Values estimated by a neural network for possibly hypothetical materials:

ML-r2SCAN+rVV10 run on NaI(100) deposited on 4H SiC(101̄0) (remark: this method failed a lab check) finished: separation work = 0.6 J/m^2
ML-r2SCAN+rVV10 run on amorphous Y₀.₅₃Zr₀.₃₇Nb₀.₁O₁.₇₈₅ (remark: a learned potential made the glass) finished: gravimetric density = 5.3 g cm⁻³
ML-r2SCAN meta-GGA run on YNb₃O₉ (#62), yttrium–niobium anti-site defect pair, charge: 0 finished: site-exchange energy for two neighboring atoms = 2.1 eV
ML-r2SCAN+rVV10 run on Al₂PdTe₆ (2L) (remark: this method failed a lab check) finished: interfacial work of separation = 0.32 J/m^2
ML-r2SCAN meta-GGA run on Sc₄ZrN₄ (#87), V_N⁰ center, in the nitrogen-rich limit finished: defect formation energy = 4.5 eV
ML-r2SCAN meta-GGA run on AuCuAl₂ (#123) finished: bulk modulus B = 132 GPa
ML-r2SCAN meta-GGA run on Na2AsP7N14 (P-1) finished: conduction-band effective mass = 2.3 m_0
ML-r2SCAN with HSE06 band edges run on copper scandium oxide (#194), N_O center (remark: further charges may be stable) finished: E(0/-) - E_VBM = 0.7 eV
ML-HSE06 hybrid DFT run on amorphous Ga₀.₁₈Ge₀.₁₁Si₀.₁₇Se₀.₅₄ (remark: a learned potential made the glass) finished: predicted band gap (tail states excluded) = 2.4 eV
ML-r2SCAN+rVV10 run on Fm-3m Au(111) on Fd-3m LaMg2(100) (remark: this method failed a lab check) finished: separation work = 2.9 J/m^2
ML-RPBE run on Ru₃B (#82), (1 1 0) facet finished: RPBE-calculated hydrogen adsorption energy ΔE_H* = -0.5 eV
ML-r2SCAN and r2SCAN+rVV10 run on PtSi₂S₆ (#5) finished: high-frequency dielectric constant = 7.3
ML-HSE06 with spin–orbit coupling run on Ge0.875Sn0.125/GaAs0.4375P0.5625 on GaAs(001) (remark: this method failed a lab check) finished: conduction-band edge of GaAs₀.₄₃₇₅P₀.₅₆₂₅ above that of Ge₀.₈₇₅Sn₀.₁₂₅ = 0.3 eV
ML-r2SCAN+rVV10 run on amorphous Ni65Al16B14P5 oxide (remark: a learned potential made the glass) finished: gravimetric density = 4.3 g cm⁻³
ML-r2SCAN meta-GGA run on largely disordered HfRu gate on a-ZrO₂ (remark: a learned potential made the glass; this method failed a lab check) finished: Φm,eff = 3.7 eV
ML-r2SCAN meta-GGA run on ThNi₂Al₂ (#139) finished: predicted E_gap = 0.0 eV